# Learned estimates of DFT results for real and hypothetical materials

Compound	Theory	Volumetric mass density [g cm⁻³]
amorphous Sr46Si40Ta14 oxynitride with 40% N	an ML model of a learned potential	4.47
amorphous yttrium tantalum silicon titanium oxide (Y0.62Ta0.25Si0.1Ti0.03O1.815)	an ML model of a learned potential	5.64
amorphous Si72Mg28 oxynitride with 9% N	an ML model of a learned potential	2.49
amorphous Te-Se-Si-Sb (24 at.% Se, 21 at.% Si and 19 at.% Sb, balance Te)	an ML model of a learned potential	4.48
amorphous Ge-Sb (44 at.% Sb, balance Ge)	an ML model of a learned potential	5.37
amorphous Te-Se (9 at.% Se, balance Te)	an ML model of a learned potential	5.78
amorphous Te-Si-Se-Ge (19 at.% Si, 16 at.% Se and 15 at.% Ge, balance Te)	an ML model of a learned potential	4.40
amorphous aluminum magnesium gallium oxide (Al0.41Mg0.36Ga0.23O1.32)	an ML model of a learned potential	3.22
amorphous Si-Ta-Ti-O (cation ratio Si:Ta:Ti = 84:9:7)	an ML model of a learned potential	2.66
amorphous Ge14Si22Se8Te56	an ML model of a learned potential	4.46
amorphous aluminum silicon lanthanum oxide (Al0.62Si0.31La0.07O1.655)	an ML model of a learned potential	2.98
amorphous Si25.8Al13.9O36.2N24.1	an ML model of a learned potential	2.76
amorphous As-Se-Te-Ru-Ge (27 at.% Se, 25 at.% Te, 10 at.% Ru and 4 at.% Ge, balance As)	an ML model of a learned potential	4.83
amorphous Ta14.7Si11.1Y6.9O63.3N4	an ML model of a learned potential	5.39
amorphous Sb77Y23 oxide	an ML model of a learned potential	4.60
amorphous Ge33.6Mg4.6O42.1N19.8	an ML model of a learned potential	3.80
amorphous S-Sb-As-Ge (30 at.% Sb, 29 at.% As and 7 at.% Ge, balance S)	an ML model of a learned potential	4.43
amorphous aluminum silicon lanthanum oxide (Al0.6Si0.23La0.17O1.615)	an ML model of a learned potential	3.47
amorphous silicon lanthanum aluminum oxide (Si0.68La0.26Al0.06O1.84)	an ML model of a learned potential	3.38
Ga-Sb-Si glass (23 at.% Sb and 3 at.% Si, balance Ga)	an ML model of a learned potential	5.06
amorphous Se-As-Si (10 at.% As and 7 at.% Si, balance Se)	an ML model of a learned potential	3.91
amorphous Si2Se3	an ML model of a learned potential	3.04
amorphous lanthanum silicon tantalum oxide (La0.55Si0.32Ta0.13O1.79)	an ML model of a learned potential	5.49
amorphous Mg39S33Al21Ti7 oxide	an ML model of a learned potential	2.93
amorphous silicon aluminum yttrium scandium oxide (Si0.33Al0.25Y0.23Sc0.19O1.665)	an ML model of a learned potential	3.45
amorphous Se-Si-Ge (12 at.% Si and 12 at.% Ge, balance Se)	an ML model of a learned potential	3.61
amorphous Sb-Te-As (32 at.% Te and 30 at.% As, balance Sb)	an ML model of a learned potential	5.82
amorphous Ti52Al48 oxynitride with 20% N	an ML model of a learned potential	3.84
amorphous magnesium lanthanum silicon oxide (Mg0.48La0.36Si0.16O1.34)	an ML model of a learned potential	4.50
amorphous As2Ge5Si4Te89	an ML model of a learned potential	5.54
amorphous Se-As-Ga (18 at.% As and 13 at.% Ga, balance Se)	an ML model of a learned potential	4.36
amorphous Si25.7Ta9.5O44.1N20.7	an ML model of a learned potential	4.06